Mo5Ga4Al (P4/mmm) by ML-DFT-r2SCAN -> maximum plasma energy ħω_p 6.1 eV
Rb2WF6 (P-3m1), (01-11) surface by ML-r2SCAN+U -> height of occupied surface states above the valence-band maximum (VBM) 0.28 eV